Surrogate-model predictions

Calculations on V_C-mediated S_C diffusion in 4H-silicon carbide (net charge 0) with ML-predicted hybrid DFT (HSE06) yield a migration barrier of 3.51 eV.